Approximate values: calculated results with some random noise added.

Checked the approximate r2SCAN meta-GGA lowest energy found relative to the nearest pair (charge -3, 4.07 Å apart) for the C_{O}–La_{Hf} complex in polar orthorhombic HfO2 (Pca2_1, no. 29) and got -0.90 eV.
For the Mg_{Ti}–Va_{O} complex in anatase (O2Ti), the lowest energy found relative to the nearest pair (charge 0, 3.87 Å apart) expected from approximate r2SCAN meta-GGA is about 0.1 eV.
If you need the lowest energy found relative to the nearest pair (charge -4, 5.37 Å apart) for the Mg_{Al}–Va_{Al} complex in rhombohedral perovskite AlLaO3, approximate r2SCAN meta-GGA gives -0.24 eV.
The predicted lowest energy found relative to the nearest pair (charge 0, 4.26 Å apart) for the F_{O}–N_{O} complex in monoclinic HfO2, using approximate r2SCAN meta-GGA, is 0.2 eV.
